# Properties predicted by machine learning for materials that may not exist

Calculations on NiSnTe in P2/m with ML-optB86b-vdW yield a predicted energy gap of 0.00 eV.
Calculations on Ti at infinite dilution in face-centered cubic Pd with ML-r²SCAN yield an E_sol relative to the pure solute element of -3.23 eV.
With ML-r²SCAN, we obtain for amorphous Hf60Ti18Al14Si8 oxide (remark: a learned potential made the glass) a static relative permittivity of 17.3.
With ML-r²SCAN, we obtain for C and Cr on each other's sites in Ti3AlCr6GeH2C7 in P-31m (charge: 0) an energy cost of swapping two nearby atoms of 5.38 eV.
Calculations on orthorhombic Y2Cu2Ga in Immm with ML-r²SCAN yield an E_f of -0.41 eV/atom.
With ML-r²SCAN+rVV10, we obtain for the (100) monoclinic Se14H10Li2O6 surface in P2_1/c (from the bulk band edges) an ionization potential (IP) of 5.57 eV.
With ML-HSE06, we obtain for cubic Sr2PrSbO6 in Fm-3m (remark: 4f levels left out) a predicted energy gap of 5.27 eV.
Calculations on tetragonal BaZnTi2N4 in P4/nmm with ML-r²SCAN yield a predicted energy gap of 1.01 eV.
Calculations on hexagonal GeC in P6_3mc with ML-r²SCANh yield an E_f of 0.15 eV/atom.
With ML-r²SCAN with HSE06 band edges, we obtain for nitrogen substituting for tin (NSn) in tetragonal Li2ZnSnS4 in I-4 (remark: further charges may be stable) a charge-state transition level (+/0) referenced to the VBM of 1.66 eV.
Calculations on NaF3 in Fm-3m with ML-GW (G₀W₀@r²SCAN) yield a predicted energy gap of 7.05 eV.
Calculations on the (10-10) hexagonal PdCo5Ge3 surface in P6_3/mcm with ML-r²SCAN yield a surface energy γ of 1.38 J/m².
Calculations on amorphous Nb86Si14 oxynitride with 67% N with ML-r²SCAN with HSE06's shift (remark: a learned potential made the glass; this method failed a lab check) yield a predicted Eg (Tauc) of 2.81 eV.
Calculations on a neutral copper-site vacancy (VCu) in triclinic CuCoSi30 in P1 (in the copper-rich limit) with ML-r²SCAN yield an E_f of 1.62 eV.
With ML-r²SCAN with HSE06's shift, we obtain for non-crystalline HfO2–SrO–Al2O3 (74.2 mol% HfO2, 18.3 mol% SrO, 7.5 mol% Al2O3) (remark: a learned potential made the glass; this method failed a lab check) a predicted Eg (Tauc) of 5.58 eV.
Calculations on Ba2Cd2ZnTe5 in I-4m2 with ML-r²SCAN and r²SCAN+rVV10 yield an ion-clamped dielectric constant of 7.41.
With ML-r²SCAN, we obtain for a-Ni43Zn31Zr12Si14 (at.%) (remark: a learned potential made the glass; the modulus is about 15% above a fully relaxed glass's) a Young's modulus E of 113 GPa.
With ML-r²SCAN with HSE06 band edges, we obtain for Ba on Te's site in Ba2As2TeO9 in P63/m (in the growth that favours it most) (remark: further charges may be stable) a formation energy with the Fermi level at midgap of 2.00 eV.
Calculations on O-terminated diamond(110) with a V2AlC overlayer with ML-r²SCAN yield an interfacial energy of -3.82 J/m².
With ML-r²SCAN, we obtain for GeFe2F8 in P21/c an ε(0) of 10.2.
Calculations on triclinic Cs3Pu2Np4Tl3Se12 in P1 with ML-r²SCAN+rVV10 yield a mh of 3.4 mₑ.
With ML-r²SCAN+rVV10, we obtain for amorphous Zr86Ta14 oxide (remark: a learned potential made the glass) a Young's modulus E of 134 GPa.
With ML-r²SCAN+rVV10, we obtain for non-crystalline Sn8As27Te55Se10 (at.%) (remark: a learned potential made the glass) a Young's modulus E of 20.0 GPa.
With ML-r²SCAN+rVV10, we obtain for non-crystalline Ge0.74B0.22Mg0.04O0.74N0.74 (remark: a learned potential made the glass) a formation energy of -1.12 eV/atom.
With ML-r²SCAN with HSE06's shift, we obtain for amorphous Zr32La24Ti22Al22 oxide (remark: a learned potential made the glass; this method failed a lab check) a predicted Eg (Tauc) of 4.58 eV.
Calculations on amorphous Si49Ti22Mg15Al14 oxide with ML-r²SCAN+rVV10 (remark: a learned potential made the glass) yield a formation energy of -3.06 eV/atom.
With ML-r²SCAN, we obtain for a neutral tantalum-site vacancy (VTa) in monoclinic Ta2O5 in C2/c (in the tantalum-rich limit) an E_f of 15.23 eV.
With ML-r²SCAN+rVV10, we obtain for rhombohedral Ge2AsTe in R-3m a compression modulus of 67 GPa.
Calculations on tetragonal Ta3Cr4SnAsO18 in P4_2nm with ML-r²SCAN+U yield an electron effective mass of 2.47 mₑ.
With ML-r²SCAN, we obtain for tetragonal NbPd9Zn2 in P4/mmm a predicted energy gap of 0.00 eV.
With ML-r²SCAN, we obtain for the (100) tetragonal CoRh5Ga4 surface in P4/mmm a work function Φ of 4.41 eV.
Calculations on rhombohedral YBO3 in R-3c with ML-r²SCAN yield an E_f of -3.36 eV/atom.